Task: estimate the ML-HSE06 result for Cs2RbTaS4 in I-42m.
Answer: estimated E_gap 3.7 eV

Q: What does ML-r2SCAN+rVV10 give for Rb2AgGaBr6 in Fm-3m?
A: The E_f is -1.3 eV atom⁻¹.

Task: estimate the ML-r2SCAN+rVV10 with HSE06 band edges result for the Be(0001)/Co3O4(100) interface (remark: this method failed a lab check).
Answer: Schottky barrier Φn 1.3 eV

Q: What does ML-r2SCAN with HSE06 band edges give for a V_{S} center in Al5As3S3 in Pmm2 (remark: further charges may be stable)?
A: The transition level ε(0/-1) measured from the VBM is 1.8 eV.

Task: estimate the ML-G0W0 with spin-orbit coupling result for PbPtBr6 in C2/c.
Answer: estimated E_gap 2.6 eV

Task: estimate the ML-HSE06+SOC result for In0.5Al0.375Ga0.125P/InAs on GaAs(001) (remark: this method failed a lab check).
Answer: VBO (In0.5Al0.375Ga0.125P − InAs) -1.0 eV

Q: What does ML-r2SCAN+rVV10 give for CaTe in F-43m (remark: without LO-TO splitting)?
A: The highest Γ-point phonon frequency is 187 cm⁻¹.

Q: What does ML-r2SCAN give for NbCu3MoPd3 in P4/nmm?
A: The shear modulus is 69 GPa.

Q: What does ML-HSE06+SOC give for AlAs0.6875Sb0.3125/In0.8125Al0.1875As on GaSb(001) (remark: this method failed a lab check)?
A: The CBO (In0.8125Al0.1875As − AlAs0.6875Sb0.3125) is -0.7 eV.

Task: estimate the ML-r2SCAN result for Ca2PdGe in P4/mmm.
Answer: bulk modulus B0 53 GPa

Q: What does ML-r2SCAN+rVV10 give for InSnAlOx glass (In:Sn:Al = 59:23:18) (remark: a learned potential made the glass)?
A: The mass density ρm is 6.3 g/cm³.

Task: estimate the ML-r2SCAN and r2SCAN+rVV10 result for Mg2Al3AuSe5S2 in C2.
Answer: ε(0) 9